Compound	Symmetry	Case	Functional	Remark	Result
Mg2Ti4N3	R-3m	(11-26) surface	ML-DFT (r2SCAN)	-	electron work function 3.4 eV
UCuCsS3	P2	-	ML-hybrid DFT (HSE06)	-	clamped-ion dielectric permittivity ε(∞) 5.2
GaNiAl	R-3	-	ML-DFT (r2SCAN)	-	bulk modulus K 128 GPa
Sn2Ag4Sr	I4/mcm	neutral Sn vacancy defect (v_Sn), under tin-rich conditions	ML-DFT (r2SCAN)	-	E_f 1.3 eV
Na2CoSiO4	Pmn21	-	ML-r2SCAN+U	without LO-TO splitting	ω_max(Γ) 948 cm-1
CuFeKO3	C2/m	-	ML-DFT (r2SCAN)	-	electron effective mass m* 9 mₑ
Zn3CoZr2	R-3m	(02-21) face	ML-DFT (r2SCAN)	-	electron work function 3.9 eV
gallium (010)/yttrium fluoride (111)	-	-	ML-r2SCAN+rVV10 with HSE06 band edges	-	n-type barrier height 4.1 eV
VScLa2O6	P21/c	-	ML-r2SCAN+U	-	bulk modulus K 171 GPa
TaW5O20N	Cm	-	ML-r2SCAN+U	-	electron effective mass m* 1.0 mₑ
RbAlSn3O8	Cm	-	ML-hybrid DFT (HSE06)	-	estimated E_gap 3.9 eV
TaRh3	I4/mmm	neutral Rh vacancy, Rh-rich	ML-DFT (r2SCAN)	-	E_f 2.7 eV
Nd2Mn2Bi2N7O3	P212121	-	ML-hybrid DFT (HSE06)	4f levels left out	estimated E_gap 1.2 eV
CoMgW2O6	R-3	-	ML-r2SCAN+U	-	electron effective mass m* 6 mₑ
amorphous Ti51Si49 oxide	-	-	ML-DFT (r2SCAN)	a learned potential made the glass	energy of formation -2.9 eV/atom
Zr2HfSiO8	P21/m	-	ML-DFT (r2SCAN)	-	isotopically pure average lattice thermal conductivity at 300 K (r2SCAN, BTE) 6 W/mK
phosphorus	P-1	C substitutional (C_P)	ML-hybrid DFT (HSE06)	further charges may be stable	(+/0) thermodynamic transition level above the valence band edge 0.3 eV
Cd4ZnMn3Te8	Cc	-	ML-r2SCAN+rVV10	-	isotopically pure average lattice thermal conductivity at 300 K (r2SCAN, BTE) 4 W/mK
amorphous As54Sr33Y13 oxide	-	-	ML-DFT (r2SCAN)	a learned potential made the glass	estimated electronic gap counting tail states 3.6 eV
In2PdAsTe2	Imm2	(011) face	ML-r2SCAN+rVV10	-	surface energy γ 0.5 J/m²
Si0.59375Ge0.40625/In0.3125Al0.6875As0.75P0.25 on Ge(110)	-	-	ML-HSE06 + SOC	this method failed a lab check	ΔE_v (first layer relative to the second layer) 0.5 eV
AuAg2Ge2Si3P6	Cm	-	ML-DFT (r2SCAN)	-	electron effective mass m* 0.3 mₑ
Hf2AuSb3	P-4m2	-	ML-DFT (r2SCAN)	-	bare plasma frequency ω_pl 4.3 eV
MnHgCu3SbO6	C2	-	ML-hybrid DFT (HSE06)	-	clamped-ion dielectric permittivity ε(∞) 5.1